Estimates for ideal, clean interfaces

delafossite PtCoO2(01-12) on top of rhombohedral KErS2(10-14) | surrogate r2SCAN+rVV10 (remark: this method failed a lab check: work of separation) | work of separation 0.92 J/m²
monoclinic NdCuS2(001) on top of tetragonal Na2HgO2(110) | surrogate r2SCAN+rVV10 | work of separation 0.65 J/m²
NaTl-type LiGa(111) on top of zinc-blende ZnTe(111)A | surrogate r2SCAN+rVV10 (remark: this method failed a lab check: work of separation) | work of separation 0.99 J/m²
α-Pt2Si(101) on top of hexagonal Zr5Ge3(0001) | surrogate r2SCAN+rVV10 | work of separation 3.39 J/m²
orthorhombic LaInO3(100) on top of cubic AlAs(110) | surrogate r2SCAN+rVV10 | work of separation 1.89 J/m²
cubic Nb3Sn(110) on top of monoclinic ScNbO4(010) | surrogate r2SCAN+rVV10 (remark: this method failed a lab check: work of separation) | work of separation 1.85 J/m²
film of CuAu(101) on TiO2(101) (rutile structure) | surrogate r2SCAN+rVV10 (remark: this method failed a lab check: a work of adhesion's change between two substrates) | work of separation 0.81 J/m²
Pm-3m ScRh3(100) on Fm-3m VH2(110) | surrogate r2SCAN+rVV10 | work of separation 3.92 J/m²
hexagonal Hf3Al3C5(0001) on top of cubic ZnSe(100) | surrogate r2SCAN+rVV10 (remark: this method failed a lab check: work of separation) | work of separation 1.64 J/m²
orthorhombic BaCO3(100) on top of orthorhombic BaSiO3(001) | surrogate r2SCAN+rVV10 | work of separation 0.7 J/m²
CsCl-type SmRh(100) on top of tetragonal ZrS(001) | surrogate r2SCAN+rVV10 | work of separation 2.25 J/m²
bcc Nb(110) on top of orthorhombic ZrGe2(021) | surrogate r2SCAN+rVV10 | work of separation 3.38 J/m²
tetragonal CuAu(101) on top of tetragonal SrS2(100) | surrogate r2SCAN+rVV10 (remark: this method failed a lab check: work of separation) | work of separation 1.2 J/m²
tetragonal Co2B(101) on top of cubic Ag2O(110) | surrogate r2SCAN+rVV10 (remark: this method failed a lab check: work of separation) | work of separation 2.51 J/m²
rhombohedral CdCN2(01-12) on top of wurtzite-derived Zn2PN3(100) | surrogate r2SCAN+rVV10 | work of separation 0.84 J/m²
antiperovskite Ti3InN(100) on top of InSe(0001) (P-6m2) | surrogate r2SCAN+rVV10 (remark: this method failed a lab check: work of separation) | work of separation 1.69 J/m²